A fitted model's guesses for known or invented materials (not first-principles results):

## Si31.9Ti4.8O43N20.3 glass
ML-HSE06 results
remark: a learned potential made the glass
predicted E_gap (incl. tail states): 3.12 eV

## Si19.4Sc12.3Ba5.6O62.8 glass
ML-HSE06 results
remark: a learned potential made the glass
predicted E_gap (incl. tail states): 5.59 eV

## Si33.8Sc1O57.4N7.8 glass
ML-HSE06 results
remark: a learned potential made the glass
predicted E_gap (incl. tail states): 4.99 eV

## amorphous Si98Al2 oxide
ML-HSE06 results
remark: a learned potential made the glass
predicted E_gap (incl. tail states): 6.26 eV

## Ge23.6Al15.7O40.7N20 glass
ML-r2SCAN results
remark: a learned potential made the glass
predicted E_gap (incl. tail states): 2.84 eV

## amorphous Sr61Si39 oxynitride with 40% N
ML-HSE06 results
remark: a learned potential made the glass
predicted E_gap (incl. tail states): 3.05 eV

## germanium-silicon-antimony-selenium-sulfur glass (12 at.% Ge, 12 at.% Si, 19 at.% Sb, 36 at.% Se and 21 at.% S)
ML-r2SCAN+D3 results
remark: a learned potential made the glass
predicted band gap (tail states excluded): 1.76 eV

## Si28.6Sr4.9Y1.8O64.7 glass
ML-r2SCAN results
remark: a learned potential made the glass
predicted E_gap (incl. tail states): 4.51 eV